The ML-estimated atomic volume of Si0.99Al0.01 is close to 19.79 Å³.
# ML-estimated atomic volume of PH9PtC3I2: 14.94 Å³
For Na5Zr4F21, the room-temperature ML-estimated average atomic volume is 13.24 Å³.
Worth remembering: Cu4B2P5 has an ML-estimated volume per atom of 14.07 Å³.
Cu2ZnSi2O7 displays an ML-estimated volume per atom of 11.00 Å³/atom.
tetragonal Ba2YTaCu2O8 (P4/mmm) features an ML-estimated volume per atom of 13.3 Å³.
At room temperature the ML-estimated mean atomic volume of Sr2Mn4Sb3ClO12 is approximately 14.66 Å³.
Cu6AsS5Br, ML-estimated volume per atom: 18.2 Å³ (RT)